ML-r2SCAN+rVV10 with HSE06 band edges predicts that the ruthenium (101̄0)–ML arsenene interface (remark: this method failed a lab check) has an electron injection barrier of 1.0 eV.
ML-r2SCAN+rVV10 with HSE06 band edges gives the ruthenium aluminide (110)–ML hafnium diselenide interface (remark: this method failed a lab check) an electron injection barrier of 0.3 eV.
ML-r2SCAN+rVV10 with HSE06 band edges predicts that the platinum (110)–ML zirconium trisulfide interface (remark: this method failed a lab check) has an electron injection barrier of 0.4 eV.
ML-r2SCAN+rVV10 with HSE06 band edges gives the palladium (100)–ML tin monoxide interface (remark: this method failed a lab check) an electron injection barrier of 2.1 eV.
ML-r2SCAN+rVV10 with HSE06 band edges predicts that the palladium ditelluride–ML zirconium nitride chloride interface (remark: this method failed a lab check) has an electron injection barrier of 0.3 eV.
ML-r2SCAN+rVV10 with HSE06 band edges predicts that the iridium ditelluride–ML gallium(II) sulfide interface (remark: this method failed a lab check) has an electron injection barrier of 1.3 eV.
ML-r2SCAN+rVV10 with HSE06 band edges predicts that the arsenic (0001)–ML platinum diselenide interface (remark: this method failed a lab check) has an electron injection barrier of 0.4 eV.
ML-r2SCAN+rVV10 with HSE06 band edges gives monolayer phosphorene on Os(0001) (remark: this method failed a lab check) an electron injection barrier of 0.4 eV.
ML-r2SCAN+rVV10 with HSE06 band edges predicts that the cadmium (0001)–ML MoSi₂N₄ interface (remark: this method failed a lab check) has an electron injection barrier of 0.1 eV.
ML-r2SCAN+rVV10 with HSE06 band edges gives monolayer Bi2Te3 on ZrTe2 (remark: this method failed a lab check) an electron injection barrier of -0.1 eV.
ML-r2SCAN+rVV10 with HSE06 band edges predicts that the cobalt (0001)–ML palladium disulfide interface (remark: this method failed a lab check) has an electron injection barrier of 0.8 eV.
ML-r2SCAN+rVV10 with HSE06 band edges gives monolayer MoSSe (Se side down) on Sb(01-12) (remark: this method failed a lab check) an electron injection barrier of 0.7 eV.
ML-r2SCAN+rVV10 with HSE06 band edges gives the magnesium (101̄0)–ML bismuth oxyiodide interface (remark: this method failed a lab check) an electron injection barrier of -0.7 eV.
ML-r2SCAN+rVV10 with HSE06 band edges gives monolayer GeSe on Pd(111) (remark: this method failed a lab check) an electron injection barrier of 0.9 eV.
ML-r2SCAN+rVV10 with HSE06 band edges predicts that the ruthenium (112̄0)–ML α-In₂Se₃ (octahedral indium down) interface (remark: this method failed a lab check) has an electron injection barrier of 0.0 eV.
ML-r2SCAN+rVV10 with HSE06 band edges gives monolayer arsenene on TiSe2 (remark: this method failed a lab check) an electron injection barrier of 1.7 eV.
ML-r2SCAN+rVV10 with HSE06 band edges predicts that the cobalt disilicide (111)–ML indium monoselenide interface (remark: this method failed a lab check) has an electron injection barrier of 0.7 eV.
ML-r2SCAN+rVV10 with HSE06 band edges gives monolayer BiOCl on graphite (remark: this method failed a lab check) an electron injection barrier of 0.0 eV.
ML-r2SCAN+rVV10 with HSE06 band edges predicts that monolayer ZrNCl on In(001) (remark: this method failed a lab check) has an electron injection barrier of 0.2 eV.
ML-r2SCAN+rVV10 with HSE06 band edges predicts that the nickel (111)–ML tungsten diselenide interface (remark: this method failed a lab check) has an electron injection barrier of 0.8 eV.
ML-r2SCAN+rVV10 with HSE06 band edges predicts that the titanium (101̄0)–ML zirconium nitride chloride interface (remark: this method failed a lab check) has an electron injection barrier of -0.2 eV.
ML-r2SCAN+rVV10 with HSE06 band edges gives the rhodium ditelluride–ML tin monosulfide interface (remark: this method failed a lab check) an electron injection barrier of 1.5 eV.
ML-r2SCAN+rVV10 with HSE06 band edges predicts that the hafnium nitride (100)–ML platinum disulfide interface (remark: this method failed a lab check) has an electron injection barrier of 1.0 eV.
ML-r2SCAN+rVV10 with HSE06 band edges gives monolayer WSe2 on HfSiS (remark: this method failed a lab check) an electron injection barrier of 1.3 eV.